Estimated by a model fitted to DFT

monoclinic MoO2 (100)/cubic Pt (111) interface by surrogate r2SCAN+rVV10 -> work of separation 2.09 J/m²
Fm-3m Rb2O(110) on Fd-3m Si(111) by surrogate r2SCAN+rVV10 -> work of separation 1.82 J/m²
tetragonal ZrAl3 (101)/cubic Cu (110) interface by surrogate r2SCAN+rVV10 -> work of separation 3.46 J/m²
orthorhombic Ni2Si (100)/cubic CaF2 (111) interface by surrogate r2SCAN+rVV10 (remark: this method failed a lab check: work of separation) -> work of separation 1.08 J/m²
cubic LaNi2 (100)/cubic ZrB12 (100) interface by surrogate r2SCAN+rVV10 -> work of separation 3.88 J/m²
cubic VTc (111)/tetragonal MoO2 (100) interface by surrogate r2SCAN+rVV10 -> work of separation 2.93 J/m²
P6/mmm YGa2(0001) on P-3m1 CaZn2As2(0001) by surrogate r2SCAN+rVV10 (remark: this method failed a lab check: work of separation) -> work of separation 2.44 J/m²
tetragonal Ta5Si3 (101)/orthorhombic SrIn2O4 (100) interface by surrogate r2SCAN+rVV10 (remark: this method failed a lab check: work of separation) -> work of separation 3.71 J/m²
P6/mmm ThNi2(10-10) on Pnma CaSnO3(001) by surrogate r2SCAN+rVV10 (remark: this method failed a lab check: work of separation) -> work of separation 3.33 J/m²
cubic Y2C3 (100)/tetragonal W2B (001) interface by surrogate r2SCAN+rVV10 -> work of separation 3.79 J/m²
Fm-3m CaS(100) on P-43m Cu3NbSe4(100) by surrogate r2SCAN+rVV10 -> work of separation 0.84 J/m²
orthorhombic V2MoO8 (010)/monoclinic ZrS3 (001) interface by surrogate r2SCAN+rVV10 -> work of separation 0.24 J/m²
orthorhombic SrRuO3 (100)/orthorhombic Bi2Al4O9 (100) interface by surrogate r2SCAN+rVV10 (remark: this method failed a lab check: work of separation) -> work of separation 1.97 J/m²
Sc (0001) on top of SrF2 (110) by surrogate r2SCAN+rVV10 (remark: this method failed a lab check: a work of adhesion's change between two substrates) -> work of separation 0.84 J/m²
orthorhombic Cu2GeTe3 (010)/hexagonal NiAs (10-11) interface by surrogate r2SCAN+rVV10 -> work of separation 1.01 J/m²
hexagonal Be (10-10)/cubic Ni (111) interface by surrogate r2SCAN+rVV10 -> work of separation 4.54 J/m²